# Neural-network predictions for possibly hypothetical materials

orthorhombic Al2 Au1 Ca1 Pt1 [Pmmm] / ML-r²SCAN / shear modulus: 35.2 GPa
tetragonal Fe5 Ga4 Pd1 [P4/mmm] / ML-r²SCAN / shear modulus: 56 GPa
tetragonal P1 Pt14 Te13 [I422] / ML-r²SCAN / shear modulus: 18.7 GPa
orthorhombic Ga3 Y2 [Cmcm] / ML-r²SCAN / shear modulus: 56 GPa